Machine-learning estimates, not calculations

θ-Al2O3 (C2/m), Ti on Al's site next to interstitial H by ML-HSE06 hybrid DFT (remark: shallow levels aren't counted) → (0/-) CTL above the VBM 4.94 eV
HfZrO4 (Pc), Zn on Hf's site next to interstitial Hf, an ordered alloy by surrogate HSE06 hybrid DFT → association energy (Fermi level at the conduction band minimum, positive means attraction) 0.73 eV